Estimated by a model fitted to DFT

formula	space group	system	method	pairing energy for Si_Hf× + W_Hf′ -> (Si_Hf–W_Hf)′ (isolated defects minus complex) [eV]
HfO2	Pca21	Si on Hf's site next to W on Hf's site	ML-predicted hybrid DFT (HSE06)	0.17